Estimated by a model fitted to DFT

[ML-estimated r2SCAN+rVV10] cubic Ba3SnO(110)/t-HfO2(001) junction (remark: this method failed a lab check: work of separation): interfacial work of separation = 0.75 J/m2
[ML-estimated r2SCAN+rVV10] monoclinic Cu2SiSe3(010)/cubic strontium titanate (110) junction: interfacial work of separation = 1.33 J/m2
[ML-estimated r2SCAN+rVV10] zirconium(0001) bonded to zinc oxide (10−10) (wurtzite type) (remark: this method failed a lab check: a work of adhesion's change between two substrates): interfacial work of separation = 2.81 J/m2
[ML-estimated r2SCAN+rVV10] hexagonal LiPd(0001)/orthorhombic zirconium monosilicide (001) junction: interfacial work of separation = 3.39 J/m2
[ML-estimated r2SCAN+rVV10] orthorhombic BaPd(111)/tetragonal cobalt distannide (101) junction: interfacial work of separation = 1.5 J/m2
[ML-estimated r2SCAN+rVV10] Fd-3m Ge(110) on P63/mmc YSF(10-10): interfacial work of separation = 0.71 J/m2
[ML-estimated r2SCAN+rVV10] tetragonal diplatinum silicide (100)/cubic aluminum arsenide (110) junction (remark: this method failed a lab check: work of separation): interfacial work of separation = 1.88 J/m2
[ML-estimated r2SCAN+rVV10] P-31c Ti3O(0001) on P63/mmc TaS2(0001): interfacial work of separation = 3.41 J/m2
[ML-estimated r2SCAN+rVV10] strontium(001) bonded to thorium dioxide (110) (fluorite type) (remark: this method failed a lab check: a work of adhesion's change between two substrates): interfacial work of separation = 0.92 J/m2
[ML-estimated r2SCAN+rVV10] tetragonal Nb3Si2(100)/rhombohedral Ba2NF(0001) junction (remark: this method failed a lab check: work of separation): interfacial work of separation = 1.19 J/m2
[ML-estimated r2SCAN+rVV10] face-centered cubic platinum(100)/trigonal IrGe4(10-11) junction: interfacial work of separation = 3.95 J/m2
[ML-estimated r2SCAN+rVV10] B2 thorium monotelluride (110)/hexagonal molybdenum monocarbide (11-20) junction: interfacial work of separation = 2.83 J/m2
[ML-estimated r2SCAN+rVV10] pyrite-type palladium diantimonide (111)/hexagonal Zr3Al3C5(0001) junction: interfacial work of separation = 2.6 J/m2
[ML-estimated r2SCAN+rVV10] cubic magnesium silicide (111)/cubic sodium chloride (100) junction: interfacial work of separation = 0.4 J/m2
[ML-estimated r2SCAN+rVV10] NaCl-type indium monotelluride (100)/face-centered cubic platinum(110) junction: interfacial work of separation = 2.46 J/m2
[ML-estimated r2SCAN+rVV10] fcc copper(100)/cubic ruthenium ditelluride (100) junction (remark: this method failed a lab check: work of separation): interfacial work of separation = 1.63 J/m2
[ML-estimated r2SCAN+rVV10] Fm-3m Pd(111) on Pnma Pd3B(110): interfacial work of separation = 3.67 J/m2
[ML-estimated r2SCAN+rVV10] titanium disilicide (021) (Cmcm)/cubic rubidium iodide (110) junction (remark: this method failed a lab check: work of separation): interfacial work of separation = 0.37 J/m2
[ML-estimated r2SCAN+rVV10] hexagonal zinc(0001)/hexagonal Hf5Si3(0001) junction: interfacial work of separation = 3 J/m2
[ML-estimated r2SCAN+rVV10] tetragonal rubidium azide (101)/α-BaCu2Se2(001) junction: interfacial work of separation = 0.68 J/m2
[ML-estimated r2SCAN+rVV10] A15 Nb3Te(110)/cubic ruthenium aluminide (110) junction: interfacial work of separation = 4.66 J/m2
[ML-estimated r2SCAN+rVV10] P63/mmc Zn(0001) on P4/nmm CuMnAs(001): interfacial work of separation = 2.47 J/m2
[ML-estimated r2SCAN+rVV10] P-6m2 TaN(11-20) on Pm-3m ThRh3(100): interfacial work of separation = 4.27 J/m2
[ML-estimated r2SCAN+rVV10] D03 triiron silicide (110)/tetragonal Pd4Se(100) junction: interfacial work of separation = 3.95 J/m2
[ML-estimated r2SCAN+rVV10] hexagonal carbon(0001)/rhombohedral RbSmSe2(0001) junction (remark: this method failed a lab check: work of separation): interfacial work of separation = 0.21 J/m2
[ML-estimated r2SCAN+rVV10] orthorhombic gold(III) oxide (100)/rhombohedral strontium uranate (01-12) junction: interfacial work of separation = 1.47 J/m2
[ML-estimated r2SCAN+rVV10] hexagonal niobium diboride (0001)/CrB-type tantalum monoboride (010) junction: interfacial work of separation = 6.02 J/m2
[ML-estimated r2SCAN+rVV10] cubic niobium-tin(111)/rhombohedral MgAl2Se4(0001) junction (remark: this method failed a lab check: work of separation): interfacial work of separation = 0.73 J/m2
[ML-estimated r2SCAN+rVV10] I4/mcm Zr2Ni(110) on P63/mmc Ta2GaC(0001): interfacial work of separation = 4.54 J/m2
[ML-estimated r2SCAN+rVV10] palladium(111) bonded to tellurium dioxide (101) (paratellurite type) (remark: this method failed a lab check: a work of adhesion's change between two substrates): interfacial work of separation = 1.11 J/m2
[ML-estimated r2SCAN+rVV10] orthorhombic chromium sulfide bromide (001)/rhombohedral indium fluoride (11-20) junction: interfacial work of separation = 0.21 J/m2
[ML-estimated r2SCAN+rVV10] niobium(110) bonded to N-terminated molybdenum mononitride (11−20) (δ-MoN type) (remark: this method has passed no lab check, and failed one on pairs that react): interfacial work of separation = 3.98 J/m2